crystal	functional	remark	result
CaSi contact to CdZnTe2(001)	ML-DFT (r2SCAN)	-	interfacial energy -0.94 J/m2
(SiO2)0.607(MgO)0.346(Sc2O3)0.047 glass	ML-DFT (r2SCAN)	a learned potential made the glass	estimated gap with tail states 4.35 eV
junction between ZnCdSe (Zn content 43.75%) and HgCdS (Hg content 37.5%) (substrate: Zn0.3125Cd0.6875Se(001))	ML-HSE06 with spin–orbit coupling	this method failed a lab check	band offset CBM(second layer) − CBM(first layer) -0.58 eV
amorphous Ge22As21Se54Te3	ML-r2SCAN with HSE06's shift	a learned potential made the glass; this method failed a lab check	estimated Tauc gap 1.46 eV